Output of a DFT surrogate for real and hypothetical materials

| Compound | Space group | Functional | Remark | Predicted band gap [eV] |
|---|---|---|---|---|
| Sr3Ti3In6O19 | P3c1 | ML-HSE | - | 3.3 |
| Ti16Re3OsN16 | P4/m | ML-HSE | - | 0.0 |
| Cs<sub>3</sub>AgTl<sub>2</sub>Br<sub>6</sub> | C2/m, no. 12 | ML-HSE | - | 3.9 |
| Na<sub>2</sub>H<sub>4</sub>S<sub>2</sub>O<sub>7</sub> | P-1, no. 2 | ML-HSE | - | 6.8 |
| DyGdO<sub>3</sub> | P2<sub>1</sub>/m, no. 11 | ML-GW (G₀W₀@r2SCAN) | 4f levels left out | 5.4 |
| Ra2Mn5Ni3Ag10O20 | P-1 | ML-HSE | - | 1.8 |
| Ba<sub>3</sub>Zr<sub>2</sub>S<sub>7</sub> | I4/mmm, no. 139 | ML-HSE | - | 1.2 |
| K<sub>9</sub>SrZrSb<sub>3</sub>O<sub>12</sub> | P1, no. 1 | ML-HSE | - | 4.0 |
| InP<sub>3</sub>N<sub>6</sub> | Pa-3, no. 205 | ML-HSE | - | 3.9 |
| Be<sub>4</sub>Ga<sub>4</sub>SnPbO<sub>14</sub> | Cmc2<sub>1</sub>, no. 36 | ML-HSE | - | 3.2 |
| Ba<sub>2</sub>Sr<sub>2</sub>GeMoO<sub>9</sub> | C2/m, no. 12 | ML-HSE | - | 3.4 |
| Ag<sub>4</sub>PSeF<sub>7</sub> | R3, no. 146 | ML-HSE | - | 2.6 |
| K12Pr10Se3S20 | P2 | ML-HSE | 4f levels left out | 1.5 |
| SrZnOTe | P3m1, no. 156 | ML-evGW0 | - | 3.4 |
| SrPtF<sub>6</sub> | R-3, no. 148 | ML-HSE | - | 4.9 |
| In<sub>2</sub>Ni<sub>3</sub>Ir<sub>2</sub>Au<sub>5</sub> | R-3m, no. 166 | ML-HSE | - | 0.0 |
| Ba<sub>2</sub>CaTeO<sub>6</sub> | C2/m, no. 12 | ML-DD-r2SCANH with spin-orbit coupling | - | 6.7 |
| Hf<sub>5</sub>Zr<sub>10</sub>Ga<sub>3</sub>Bi<sub>2</sub>N | I4/mmm, no. 139 | ML-HSE | - | 0.0 |
| Ba<sub>2</sub>Ga<sub>6</sub>SnTe<sub>12</sub> | F-43m, no. 216 | ML-HSE | - | 1.2 |
| Ta<sub>2</sub>V<sub>3</sub>Ge | P6<sub>3</sub>/mmc, no. 194 | ML-HSE | - | 0.0 |
| Rb3Mg2UBi4Se2 | P21/c | ML-HSE | - | 0.3 |
| Ag<sub>2</sub>Zr<sub>3</sub>OF<sub>12</sub> | R-3m, no. 166 | ML-HSE | - | 5.1 |
| Na4SbNb3O12 | Im-3m | ML-HSE | - | 3.6 |
| RbAgNpS3 | Cmcm, orthorhombic | ML-HSE | - | 2.1 |